Estimates for ideal, clean interfaces

- ZrB$_{12}$(110) (Fm$\bar{3}$m) on top of HfO$_{2}$(110) (Pca2$_{1}$): estimated r2SCAN+rVV10 (remark: this method failed a lab check: work of separation) work of separation 2.76 J m⁻²
- MoO$_{2}$(101) (P4$_{2}$/mnm) on top of CaNb$_{2}$O$_{4}$(010) (Pbcm): estimated r2SCAN+rVV10 (remark: this method failed a lab check: work of separation) work of separation 1.92 J m⁻²
- Ta$_{2}$Se(001) (P4/nmm) on top of Zr(10$\bar{1}$0) (P6$_{3}$/mmc): estimated r2SCAN+rVV10 work of separation 1.9 J m⁻²
- Fddd TiGe2(111) on I4/mmm SrGa4(101): estimated r2SCAN+rVV10 work of separation 1.63 J m⁻²
- VRh$_{3}$(100) (Pm$\bar{3}$m) on top of TaMoN(001) (P4/nmm): estimated r2SCAN+rVV10 work of separation 2.95 J m⁻²
- P6/mmm SrPd5(0001) on R-3m AgScO2(01-12): estimated r2SCAN+rVV10 (remark: this method failed a lab check: work of separation) work of separation 1.34 J m⁻²
- P63/mmc CaIn2P2(10-10) on P4/nmm LaOF(100): estimated r2SCAN+rVV10 work of separation 0.68 J m⁻²
- Th$_{3}$P$_{4}$(110) (I$\bar{4}$3d) on top of GeO$_{2}$(10$\bar{1}$1) (P3$_{1}$21): estimated r2SCAN+rVV10 work of separation 2.22 J m⁻²